Estimates for ideal, clean interfaces

We ran surrogate r2SCAN+rVV10 on SrBi<sub>2</sub>O<sub>4</sub>(100) on a KMgF<sub>3</sub>(100) substrate and found that its ideal work of separation (W<sub>sep</sub>) is 0.32 J/m^2. When MoSi<sub>2</sub>(001) on a LaSb(100) substrate is calculated with surrogate r2SCAN+rVV10, the ideal work of separation (W<sub>sep</sub>) is 1.76 J/m^2. When Rb<sub>2</sub>PtC<sub>2</sub>(10-10) on an AlGa<sub>3</sub>N<sub>4</sub>(010) [wurtzite (11-20)] substrate is calculated with surrogate r2SCAN+rVV10, the ideal work of separation (W<sub>sep</sub>) is 0.51 J/m^2. We ran surrogate r2SCAN+rVV10 on SnO2-ended BaSnO<sub>3</sub>(001) with a Cu(001) overlayer (remark: this method failed a lab check: a work of adhesion's change between two substrates) and found that its separation work is 1.66 J/m^2. We ran surrogate r2SCAN+rVV10 on YAg(111) on a Hf<sub>3</sub>AlN(010) substrate and found that its ideal work of separation (W<sub>sep</sub>) is 3.06 J/m^2. When YPd<sub>3</sub>(100) on a LaOS(201) substrate is calculated with surrogate r2SCAN+rVV10 (remark: this method failed a lab check: work of separation), the ideal work of separation (W<sub>sep</sub>) is 2.24 J/m^2. When cubic La(111) on a CuAlS<sub>2</sub>(110) substrate is calculated with surrogate r2SCAN+rVV10 (remark: this method failed a lab check: work of separation), the ideal work of separation (W<sub>sep</sub>) is 1.7 J/m^2. We ran surrogate r2SCAN+rVV10 on BeO(10-10) on a KCuO<sub>2</sub>(010) substrate and found that its ideal work of separation (W<sub>sep</sub>) is 0.37 J/m^2.